Estimates for ideal, clean interfaces

Crystal	Theory	Remark	Work of separation [J/m2]
B-terminated aluminium diboride-structured ScB2 (0001) covered by Mg (0001)	ML-r²SCAN+rVV10	this method has passed no lab check, and failed one on pairs that react	4.07
PtIn2 (111)/TaB (111) junction	ML-r²SCAN+rVV10	-	2.37